Compound & Space group & Theory & Electron effective mass [m₀] \\
\hline
Ba2GeIn2O7 & P-421m & ML-r²SCAN & 0.4 \\
AgSbO(TeO3)2 & Cmcm & ML-r²SCAN+rVV10 & 1.2 \\
Ba4Ti5Si4O22 & C2/m & ML-r²SCAN & 1.4 \\
C2H6KO6P & P21/c & ML-r²SCAN+rVV10 & 8 \\
Ti2Ru3Ge2 & R3m & ML-r²SCAN & 1.3 \\
CaIn(BF4)2 & P-3m1 & ML-r²SCAN+U & 1.1 \\
ordered Ba0.5Sr0.5S & Cmcm & ML-r²SCAN+rVV10 & 0.5 \\
MgZnNi4O8 & Cc & ML-r²SCAN+U & 1.4 \\